GdCo3Ca6O12 (C2, no. 5); ML-r²SCAN+U (remark: without LO-TO splitting); highest phonon wavenumber at q = 0 (without LO–TO splitting): 617 cm-1
LiEu4Ge4 (R3m), (0001) surface; ML-r2SCAN; surface energy: 0.71 J m-2
FeMn3 (P321, no. 150); ML-r²SCAN, quasi-harmonic to first order; r²SCAN orientation-averaged coefficient of linear thermal expansion at 300 K: 14.9 ×10⁻⁶ K⁻¹
a-Zr0.77Si0.23O0.706N0.863; ML-r2SCAN (remark: a learned potential made the glass); static relative permittivity εr: 24.5
amorphous Al2O3/crystalline In3Mo interface, interfacial oxygen 4.5 nm⁻²; ML-r2SCAN (remark: a learned potential made the glass); W_sep (unrelaxed): 1.84 J m-2
Bi2NdLaB4O12 (C2/c, no. 15); ML-r2SCAN (remark: without LO-TO splitting); highest phonon wavenumber at q = 0 (without LO–TO splitting): 1332 cm-1
AlCaIO6 (P312, no. 149), Y-for-Ca substitution (YCa); ML-HSE06 (remark: further charges may be stable); donor level (0/1+) above Ev: 4.07 eV
Ra2P2TeO9 (P-1, no. 2), neutral Ra vacancy defect (VRa), Ra-rich; ML-r2SCAN; formation enthalpy: 10.19 eV
Ca4AgSb2I3 (P63); ML-DD-r²SCANH with spin-orbit coupling; predicted energy gap: 1.64 eV
Co(0001) on BN(110) (zinc blende structure); ML-r²SCAN+rVV10 (remark: this method failed a lab check); ideal work of separation: 2.01 J m-2
Sc2AuP (Pmc21); ML-r²SCAN+rVV10; formation enthalpy: -1.19 eV per atom
Ca(111) on top of KBr(110); ML-r²SCAN+rVV10 (remark: this method failed a lab check); ideal work of separation: 0.34 J m-2
GdAl5As (P4/mmm, no. 123); ML-r2SCAN; formation enthalpy: -0.31 eV per atom
AlCu2Dy (P6_3/mmc, no. 194); ML-r2SCAN; incompressibility: 96 GPa
MoP/Ga2AsSb(001) contact; ML-r²SCAN with HSE06 band edges (remark: this method failed a lab check); electron injection barrier: 0.18 eV
YZr7Sc8Al16 (Pmmn); ML-r2SCAN; plasma frequency: 2.46 eV
Ti2InCuP4 (I-42m, no. 121); ML-r2SCAN; high-frequency dielectric constant ε∞ (r2SCAN): 16.9
Sr2Si(001) covered by ZrC(100), lattice match 2; ML-r²SCAN+rVV10 with HSE06 band edges (remark: this method failed a lab check); electron injection barrier: 0.63 eV
TiTaVCo3Ge2Bi (Cm, no. 8), (001) surface, from the bulk band edges; ML-HSE06; valence band maximum below the vacuum level: 4.44 eV
Be2Si2SbAs3 (P1), As vacancy; ML-HSE06 (remark: further charges may be stable); donor level (0/1+) above Ev: 0.54 eV
CuPtCrO4 (P4122), (112) surface; ML-r2SCAN; valence band maximum below the vacuum level: 5.23 eV
ordered Hg0.8Zn0.2S (Cmc2_1, no. 36), carriers: holes; ML-HSE06 with spin-orbit coupling where it matters, averaged at 300 K, over all directions; HSE06 mean hole effective mass mh*: 0.91 m_0
Ir3Mg4O10 (P2_1/c, no. 14), (100) surface; ML-RPBE; ΔE_H (RPBE): -0.67 eV
AlHf3N (Cmcm, no. 63), paired Al-on-Hf and Hf-on-Al antisites, charge: 0; ML-r2SCAN; total energy change on exchanging the positions of two nearby atoms: 3.37 eV
amorphous B43Si36Y21 oxynitride with 43% N; ML-r²SCAN+rVV10 (remark: a learned potential made the glass); formation energy E_f: -2.16 eV per atom
SrY2O4(001) grown on MgSiAs2(110); ML-r²SCAN+rVV10 with HSE06 band edges; valence band step from MgSiAs2 to SrY2O4: -2.57 eV
amorphous SiO2/Os3Cd interface; ML-r2SCAN (remark: a learned potential made the glass; this method failed a lab check); effective work function of the metal on the dielectric: 3.89 eV
Ni3Sb/InAs(110) contact; ML-r²SCAN with HSE06 band edges (remark: this method failed a lab check); electron injection barrier: -0.42 eV
Nb4TaRb6B4SbO24 (Cm, no. 8); ML-r2SCAN; formation enthalpy: -2.61 eV per atom
VAuN2F2 (R3m, no. 160); ML-G0W0 with spin-orbit coupling; predicted energy gap: 1.66 eV
amorphous 29.9Ta2O5–50.7HfO2–9.7Nb2O5–9.7La2O3 (mol%); ML-r²SCAN+rVV10 (remark: a learned potential made the glass); formation energy E_f: -3.34 eV per atom
Rh(001) on top of InTaO4(010); ML-r²SCAN+rVV10 (remark: this method failed a lab check); ideal work of separation: 1.73 J m-2